Estimated by a model fitted to DFT

| Formula | Case | Method | Remark | Result |
|---|---|---|---|---|
| 4H-SiC | empty C lattice site with substitutional P on the Si site as its nearest neighbour | ML-estimated HSE06 | - | binding energy when E_F lies at the conduction band's bottom 2.44 eV |
| polar orthorhombic HfO2 | Mg occupying one Hf site immediately neighbouring the Lu-on-Hf substitution | ML-HSE06 | shallow levels aren't counted | +1/0 charge-state transition energy above the VBM 0.63 eV |